Estimates, from a fitted model

# ML-estimated refraction index; ML-estimated thermal conductivity [W/(m K)]; ML-estimated shear modulus G [GPa]; ML-estimated fundamental band gap [electron volts]; ML-estimated mean atomic volume [Å³ per atom]
Er<sub>2</sub>B<sub>5</sub>F<sub>21</sub> = 1.3 2.94 15.7 11.11 13.3
NaAl(SO<sub>4</sub>)<sub>2</sub> = 1.6 3.21 34.6 8.11 11.6
Eu<sub>2</sub>OS<sub>2</sub> [P2<sub>1</sub>/c] = 2.5 2.00 35.0 1.65 20
Ca<sub>3</sub>Y<sub>2</sub>O<sub>5</sub>F<sub>2</sub> = 1.8 2.74 57 6.33 14.2
SrV<sub>2</sub>H<sub>4</sub>O<sub>4</sub> = 1.9 2.13 41.0 2.38 9.8
SrZrI<sub>6</sub>O<sub>18</sub> = 2.0 1.10 19.3 4.10 15.7
BCl<sub>8</sub>KZr = 1.7 0.78 6.1 4.59 27
Ga<sub>2</sub>BiIO<sub>4</sub> = 2.3 1.99 31.1 2.54 17.1
Rb<sub>2</sub>Ca(CO<sub>3</sub>)<sub>2</sub> = 1.6 1.60 23.4 6.56 14.8
Mg<sub>3</sub>SiSnP<sub>2</sub>O<sub>12</sub> = 1.6 3.12 60 6.30 11.3
Ca<sub>2</sub>MnP<sub>2</sub> = 3.1 3.24 36.0 1.34 22
MgCrH<sub>14</sub>O<sub>11</sub> = 1.6 1.74 12.9 3.58 9.0
I2O = 3.1 1.43 9.2 1.36 29
Na<sub>2</sub>Cu<sub>2</sub>S<sub>3</sub>O<sub>12</sub> = 1.6 2.74 24.6 2.96 12.0
OF2 [Pa-3] = 1.5 2.14 3.55 5.48 14.9
Ba3SrGe2O8 = 1.8 1.96 40.3 5.12 16.4
Ga<sub>2</sub>Cd<sub>0.99</sub>Zn<sub>0.01</sub>S<sub>4</sub> = 2.3 2.54 23.6 3.46 22
RbGa<sub>9</sub>O<sub>14</sub> = 1.9 5.8 67 4.63 11.4
K<sub>3</sub>RuN<sub>3</sub>O<sub>11</sub> = 1.6 1.28 9.9 2.49 15.0
Mg<sub>5</sub>Y<sub>3</sub>O<sub>9</sub>F = 1.8 3.70 84 6.17 11.6
K2AlNaCl6 = 1.6 1.02 11.8 6.84 25
LaPtO<sub>3</sub>F = 2.2 2.72 46.6 2.18 13.6
Na<sub>2</sub>K<sub>3</sub>NiF<sub>7</sub> = 1.4 2.14 24.2 5.41 15.0
Ba<sub>5</sub>N<sub>2</sub>Ta<sub>2</sub>O<sub>15</sub> = 1.9 1.26 32.8 3.77 15.2
Zn<sub>3</sub>HfSe<sub>7</sub> = 2.8 1.00 19.4 1.58 24
NaH6ClO7 = 1.4 1.17 10.4 7.60 9.9
(NH<sub>4</sub>)<sub>2</sub>PdF<sub>6</sub> = 1.5 1.82 12.2 3.62 8.9
Rb<sub>2</sub>LiHoBr<sub>6</sub> = 1.7 0.55 9.3 5.61 33
Cd<sub>4</sub>ZnCl<sub>2</sub>O<sub>12</sub> = 1.7 1.34 20.1 4.46 13.6
Ta<sub>2</sub>S<sub>2</sub>O<sub>3</sub> [I-4c2] = 2.6 3.48 51 2.14 17.0
Al2CrBr2O11 = 1.8 2.47 19.8 2.84 14.4